Estimated by a model fitted to DFT

film of tetragonal YSi2 (001) on hexagonal Tc (0001); ML-predicted r2SCAN+rVV10; work of separation (WoS) 3.97 J m⁻²
C (001) (diamond structure)–CuAu (101) interface; ML-predicted r2SCAN+rVV10 (remark: this method failed its lab check); interfacial cleavage energy 2.36 J m⁻²
film of cubic Ni3Ge (110) on δ-Ni2Si (100); ML-predicted r2SCAN+rVV10; work of separation (WoS) 4.87 J m⁻²
Pnma Ni2Si(001) on Fd-3m Bi2Ir2O7(110); ML-predicted r2SCAN+rVV10; work of separation (WoS) 3.3 J m⁻²
film of hexagonal Co (0001) on tetragonal LaCuOSe (100); ML-predicted r2SCAN+rVV10 (remark: this method failed a lab check: work of separation); work of separation (WoS) 1.55 J m⁻²
film of cubic VH2 (111) on trigonal La2O3 (0001); ML-predicted r2SCAN+rVV10 (remark: this method failed a lab check: work of separation); work of separation (WoS) 0.86 J m⁻²
I-4 Ni3P(110) on P63/mmc Cd(0001); ML-predicted r2SCAN+rVV10; work of separation (WoS) 1.73 J m⁻²
Cr(110) on SrHfO3(001) (orthorhombic perovskite structure); ML-predicted r2SCAN+rVV10 (remark: this method failed a lab check: a work of adhesion's change between two substrates); interfacial cleavage energy 2.11 J m⁻²
film of hexagonal YCu5 (10-10) on C40 NbGe2 (10-11); ML-predicted r2SCAN+rVV10; work of separation (WoS) 2.63 J m⁻²
Immm K2PtS2(001) on I4/mmm OsAl2(001); ML-predicted r2SCAN+rVV10; work of separation (WoS) 0.33 J m⁻²
film of orthorhombic PdGe (101) on orthorhombic PdSi (101); ML-predicted r2SCAN+rVV10; work of separation (WoS) 3.03 J m⁻²
film of fcc Cu (111) on trigonal GaPO4 (0001); ML-predicted r2SCAN+rVV10 (remark: this method failed a lab check: work of separation); work of separation (WoS) 1.55 J m⁻²
film of cubic YPt3 (100) on hexagonal TiB2 (10-12); ML-predicted r2SCAN+rVV10; work of separation (WoS) 4.59 J m⁻²
film of hexagonal SrPd5 (10-10) on A15 Nb3Au (110); ML-predicted r2SCAN+rVV10; work of separation (WoS) 4.8 J m⁻²
film of hexagonal Sc5Ge3 (0001) on rhombohedral SmSI (0001); ML-predicted r2SCAN+rVV10 (remark: this method failed a lab check: work of separation); work of separation (WoS) 1.01 J m⁻²
film of cubic CaO (100) on tetragonal LaOF (001); ML-predicted r2SCAN+rVV10; work of separation (WoS) 0.63 J m⁻²